At the ML-r2SCAN level, ordered ZrPdCuGa<sub>0.5</sub>Al<sub>0.5</sub> (P-4m2) shows an interband ε2 (0.5 eV) of 13.4.

At the ML-r2SCAN level, Ag<sub>2</sub>P<sub>2</sub>Bi (P4/mbm) shows an interband ε2 (0.5 eV) of 23.8.

At the ML-r2SCAN+rVV10 level, La6Sb5S (C2/m) shows an interband ε2 (0.5 eV) of 0.57.

At the ML-r2SCAN level, intermetallic Sr<sub>3</sub>PtAl<sub>3</sub> (C2/m) shows an interband ε2 (0.5 eV) of 58.

At the ML-r2SCAN level, intermetallic CrMnRu<sub>2</sub> (I4<sub>1</sub>md) shows an interband ε2 (0.5 eV) of 84.

At the ML-r2SCAN level, Ba2Pt6SiAs (R-3m) shows an interband ε2 (0.5 eV) of 48.

According to ML-r2SCAN, Ti<sub>6</sub>Sb<sub>2</sub>O (P-62m) has an interband ε2 (0.5 eV) of 63.

According to ML-r2SCAN, Li<sub>13</sub>Si<sub>4</sub> (lithium silicide) (Pbam) has an interband ε2 (0.5 eV) of 7.5.

According to ML-r2SCAN+rVV10, intermetallic Pd<sub>5</sub>ZnAl<sub>2</sub> (Pbam) has an interband ε2 (0.5 eV) of 51.

According to ML-r2SCAN, intermetallic LaMnAl<sub>4</sub> (Pmma) has an interband ε2 (0.5 eV) of 38.9.

According to ML-r2SCAN, intermetallic IrZn<sub>4</sub> (I4/m) has an interband ε2 (0.5 eV) of 30.6.

At the ML-r2SCAN level, Hf<sub>19</sub>Si<sub>14</sub>Ge<sub>2</sub> (P-3c1) shows an interband ε2 (0.5 eV) of 60.

At the ML-r2SCAN+rVV10 level, SrPtSi<sub>2</sub> (strontium platinum silicide) (Cmcm) shows an interband ε2 (0.5 eV) of 40.2.

According to ML-r2SCAN, NiAs-type titanium monosulphide has an interband ε2 (0.5 eV) of 56.

At the ML-r2SCAN level, Sc<sub>8</sub>Cu<sub>4</sub>Si<sub>9</sub>As<sub>3</sub>Pd<sub>16</sub> (P-4m2) shows an interband ε2 (0.5 eV) of 58.

At the ML-r2SCAN level, intermetallic Mn<sub>2</sub>PtZn<sub>6</sub> (P-3m1) shows an interband ε2 (0.5 eV) of 82.

According to ML-r2SCAN+rVV10, AuZn3Te6 (R3) has an interband ε2 (0.5 eV) of 36.3.

According to ML-r2SCAN, intermetallic Sc<sub>4</sub>Ru<sub>2</sub>PtAu (R-3m) has an interband ε2 (0.5 eV) of 76.

According to ML-r2SCAN, NbNiB3 (Cmcm) has an interband ε2 (0.5 eV) of 57.

At the ML-r2SCAN level, ErMn<sub>2</sub>B<sub>2</sub> (erbium manganese boride) (I4/mmm) shows an interband ε2 (0.5 eV) of 26.2.

At the ML-r2SCAN level, Hf<sub>4</sub>GeP (P4/mcc) shows an interband ε2 (0.5 eV) of 36.1.

According to ML-r2SCAN, PtY<sub>4</sub>PS<sub>2</sub> (P2/m) has an interband ε2 (0.5 eV) of 44.2.

At the ML-r2SCAN level, intermetallic La<sub>2</sub>Ir<sub>3</sub>Al<sub>9</sub> (C2/c) shows an interband ε2 (0.5 eV) of 28.4.

At the ML-r2SCAN level, intermetallic Ta<sub>2</sub>Ni<sub>9</sub>Zn (P4/mmm) shows an interband ε2 (0.5 eV) of 14.2.

According to ML-r2SCAN, U<sub>3</sub>Pd<sub>20</sub>Si<sub>6</sub> (uranium palladium silicide) (Fm-3m) has an interband ε2 (0.5 eV) of 80.

According to ML-r2SCAN, MgMn2Al (Fm-3m) has an interband ε2 (0.5 eV) of 30.1.

At the ML-r2SCAN level, intermetallic Ga<sub>2</sub>ZrAl<sub>2</sub> (Cmmm) shows an interband ε2 (0.5 eV) of 69.

At the ML-r2SCAN level, intermetallic Cu<sub>6</sub>FeAl (Pm-3) shows an interband ε2 (0.5 eV) of 78.

At the ML-r2SCAN level, CaGe2 (P63/mmc) shows an interband ε2 (0.5 eV) of 1.65.

At the ML-r2SCAN level, Y<sub>2</sub>NiSb (yttrium nickel antimonide) (P2<sub>1</sub>/m) shows an interband ε2 (0.5 eV) of 29.3.

According to ML-r2SCAN, Rh<sub>2</sub>PtMo<sub>3</sub>Ni<sub>4</sub>Zr<sub>2</sub> (P4/mmm) has an interband ε2 (0.5 eV) of 70.

At the ML-r2SCAN level, NdRuGe (P-3m1) shows an interband ε2 (0.5 eV) of 42.7.